A fitted model's guesses for known or invented materials

ML-r²SCAN+rVV10 predicts that a WN(10-10) (P-6m2)/GaPO<sub>4</sub>(0001) (P3<sub>1</sub>21) junction (remark: this method failed a lab check) has a separation work of 1.28 J/m².
ML-r²SCAN+rVV10 predicts that Fm-3m Na2Te(110) on Pnnm In4Te3(010) (remark: this method failed a lab check) has a separation work of 0.37 J/m².
ML-r²SCAN+rVV10 gives a Ta<sub>4</sub>AlC<sub>3</sub>(0001) (P6<sub>3</sub>/mmc)/InI(111) (Cmcm) junction (remark: this method failed a lab check) a separation work of 1.77 J/m².
ML-r²SCAN+rVV10 gives Im-3m Fe(110) on P213 OsSi(100) (remark: this method failed a lab check) a separation work of 4.54 J/m².
ML-r²SCAN+rVV10 gives a Ta<sub>4</sub>N<sub>5</sub>(100) (I4/m)/ZnTe(100) (F-43m) junction (remark: this method failed a lab check) a separation work of 1.23 J/m².
ML-r²SCAN+rVV10 predicts that a FeAl<sub>6</sub>(100) (Cmcm)/TiSi<sub>2</sub>(111) (Fddd) junction, coincidence cell 2 (remark: this method failed a lab check) has a separation work of 2.30 J/m².
ML-r²SCAN+rVV10 gives a RbYS<sub>2</sub>(0001) (R-3m)/Pr<sub>2</sub>O<sub>2</sub>Te(103) (I4/mmm) junction (remark: this method failed a lab check) a separation work of 0.22 J/m².
ML-r²SCAN+rVV10 gives a NiTe<sub>2</sub>(0001) (P-3m1)/BaB<sub>2</sub>Se<sub>6</sub>(001) (Cmce) junction, coincidence cell 2 (remark: this method failed a lab check) a separation work of 0.25 J/m².